Estimated by a model fitted to DFT

Crystal & Functional & Ideal work of separation [J/m²] \\
\hline
PdGa(100)/YB$_4$(001) & surrogate r²SCAN+rVV10 & 2.8 \\
F-43m InP(111)A on Fddd RuAl2(001) & surrogate r²SCAN+rVV10 & 1.8 \\
cubic TaN(100)/BaPd(111) & surrogate r²SCAN+rVV10 & 1.3 \\
trigonal Si$_3$N$_4$(10$\bar{1}$0)/ZnSnP$_2$(110) & surrogate r²SCAN+rVV10 & 1.5 \\